compound & space group & case & functional & formation energy [eV] \\
\hline
Na2Al4O7 & P-1 & neutral Al vacancy defect (Vac_Al), Al-rich regime & ML-r2SCAN meta-GGA & 11.9 \\
CaCs2Te4 & Cccm & neutral Ca vacancy, Ca-rich & ML-r2SCAN meta-GGA & 4.9 \\
La6SnRu & I4/mmm & neutral Sn vacancy defect (Vac_Sn), Sn-rich regime & ML-r2SCAN meta-GGA & 2.6 \\
Ba2MgWO6 & Fm-3m & neutral W vacancy defect (Vac_W), W-rich regime & ML-r2SCAN meta-GGA & 15.6 \\